# A fitted model's guesses for known or invented materials

Q: What does ML-r2SCAN give for K2UO4 [I4/mmm]?
A: The hole mass is 2.50 m_e.

Task: estimate the ML-HSE06 with spin-orbit coupling where it matters, averaged at 300 K, over all directions result for Sr6Mn3Be2In3S17 [P2_1].
Answer: direction-averaged hole mass from HSE06 6.3 m_e

Task: estimate the ML-r²SCAN+U result for NaCuO2 (sodium cuprate(III)) [P2_1/c].
Answer: hole mass 4.3 m_e

Task: estimate the ML-r2SCAN result for SrAl2GeO6 [C2/c].
Answer: hole mass 3.23 m_e

Task: estimate the ML-r2SCAN result for RbCeF5 [C2/c].
Answer: hole mass 9.9 m_e

Q: What does ML-r²SCAN+rVV10 give for C14H10N2O [P-1]?
A: The hole mass is 7.1 m_e.

Task: estimate the ML-r2SCAN result for In2GaN3 [P6_1].
Answer: hole mass 1.44 m_e

Task: estimate the ML-r²SCAN+rVV10 result for LiCd2GaSe4 [I-4].
Answer: hole mass 0.81 m_e

Task: estimate the ML-r²SCAN+rVV10 result for Rb2YSn2BiBr12 [Cc].
Answer: hole mass 2.56 m_e

Q: What does ML-r²SCAN+rVV10 give for Sr2TeF2 [I4/mmm]?
A: The hole mass is 0.68 m_e.

Q: What does ML-r²SCAN+rVV10 give for K2Hg3S4 [Ibam]?
A: The hole mass is 1.89 m_e.

Q: What does ML-r²SCAN+U give for Ag2Zn3F8 [C2/m]?
A: The hole mass is 7.1 m_e.

Q: What does ML-r²SCAN+rVV10 give for GeH3Cl [Cmc21]?
A: The hole mass is 1.81 m_e.

Q: What does ML-r2SCAN give for Ba9La2Ti12O36 [P3m1]?
A: The hole mass is 2.99 m_e.

Q: What does ML-r2SCAN give for Rb2AlH5 [Pnma]?
A: The hole mass is 2.28 m_e.

Task: estimate the ML-r²SCAN+U+rVV10 result for TiVIn2Br2Cl6 [P4].
Answer: hole mass 4.7 m_e